Surrogate-model predictions for materials that may not exist (not first-principles results)

ML-r2SCAN+rVV10 with HSE06 band edges run on orthorhombic BaAu2P4(001) deposited on rhombohedral SmSI(0001) (remark: 4f levels left out) finished: valence band step from the substrate to the film = 1.7 eV
ML-r2SCAN on a learned potential's paths run on tetragonal Bi2CoO4 (bismuth cobalt oxide) [P-421c], migration of the cobalt vacancy, ion charge: 2, path: the easiest finished: migration energy ΔEm = 1.0 eV
ML-r2SCAN+rVV10 with HSE06 band edges run on osmium(0001)–magnesium titanate (10−14) interface finished: n-type SBH = 1.4 eV
ML-HSE06 run on monoclinic CoInGa2O6 (cobalt indium gallium oxide) [C2/c] finished: optical dielectric constant = 4.2
ML-r2SCAN with HSE06 band edges run on La2I2Br [C2/m], Br vacancy (remark: further charges may be stable) finished: acceptor level (-/0) above Ev = 1.1 eV
ML-r2SCAN run on orthorhombic intermetallic ReCu2Ir [Cmcm] finished: formation energy = 0.1 eV per atom
ML-RPBE run on monoclinic In32SiBi30Se [Cm], (001) slab finished: DFT-RPBE CO adsorption energy = -0.1 eV
ML-r2SCAN with HSE06 band edges run on hexagonal ordered GaSb0.25P0.75 [P63mc], phosphorus on the gallium site (PGa), in the growth limit that most favours this defect (remark: further charges may be stable) finished: formation energy with the Fermi level at midgap = 2.5 eV
ML-r2SCAN run on monoclinic TlNiGeSe3 [P21/m] finished: formation energy = -0.3 eV per atom
ML-r2SCAN run on Ba2Ca4AlB2N6Cl3 [P21], (10-1) surface, from the bulk band edges finished: ionisation energy = 3.5 eV
ML-r2SCAN+rVV10 with HSE06 band edges run on monoclinic antimony(III) phosphate [P21/m], germanium-on-antimony substitution (GeSb), in the growth limit that most favours this defect (remark: further charges may be stable) finished: formation energy with the Fermi level at midgap = 0.9 eV
ML-r2SCAN with HSE06 band edges run on monoclinic Sb3AsTe6 [Cm], sodium-on-tellurium substitution (NaTe), in the growth limit that most favours this defect (remark: further charges may be stable) finished: formation energy with the Fermi level at midgap = 1.0 eV